CaMn2Co5 [Cmcm] by ML-r2SCAN meta-GGA -> plasma frequency 3.3 eV
Ti20V2Ga3Ge5 [P4/mmm] by ML-r2SCAN meta-GGA -> plasma frequency 1.7 eV
Zr5Si [Cmmm] by ML-r2SCAN meta-GGA -> plasma frequency 3.1 eV
Sr16YZn4Ni4Ge2 [F-43m] by ML-r2SCAN meta-GGA -> plasma frequency 1.4 eV
Mg3AgSn2 [P4/mmm] by ML-r2SCAN meta-GGA -> plasma frequency 8.4 eV
DyFeB4 [P4/mmm] by ML-r2SCAN meta-GGA -> plasma frequency 2.0 eV
Nb3NiC [Cmcm] by ML-r2SCAN meta-GGA -> plasma frequency 3.1 eV
WFe3Ni2 [P4/mmm] by ML-r2SCAN meta-GGA -> plasma frequency 4.2 eV
Sr3Pt4Si2 [C2/m] by ML-r2SCAN meta-GGA -> plasma frequency 3.7 eV
Fe11Co3Ir42Rh7 [I422] by ML-r2SCAN meta-GGA -> plasma frequency 2.9 eV
Y3Rh4In [P4/mmm] by ML-r2SCAN meta-GGA -> plasma frequency 3.4 eV
NbRuIrV [Pmmm] by ML-r2SCAN meta-GGA -> plasma frequency 5.0 eV
ScCoGa5 [P3m1] by ML-r2SCAN meta-GGA -> plasma energy in r2SCAN 4.3 eV
Cu2ScIr [P63/mmc] by ML-r2SCAN meta-GGA -> plasma frequency 4.0 eV
Mg3Ni3Al2 [R-3m] by ML-r2SCAN meta-GGA -> plasma frequency 4.7 eV
ordered Ba0.5Sr1.5Mn3CuS8 [Cmce] by ML-r2SCAN meta-GGA -> plasma frequency 1.1 eV
Y5Ir [C2/m] by ML-r2SCAN meta-GGA -> plasma frequency 2.2 eV
Ti4Be2AlRu3C6 [R3m] by ML-r2SCAN meta-GGA -> plasma frequency 2.9 eV
La2Pd6In [P-3m1] by ML-r2SCAN meta-GGA -> plasma frequency 3.8 eV
AgNb2Se2S4 [C2/m] by ML-r²SCAN+rVV10 -> plasma frequency 2.2 eV
RhPd2Sn4 [C2/m] by ML-r2SCAN meta-GGA -> plasma frequency 5.1 eV
LaFe3Ni10Ag [Pmma] by ML-r2SCAN meta-GGA -> plasma frequency 3.4 eV
Ca4RhAg [P4/mcc] by ML-r2SCAN meta-GGA -> plasma frequency 3.0 eV
Ba2Ag5Si3 [P-4m2] by ML-r2SCAN meta-GGA -> plasma frequency 3.5 eV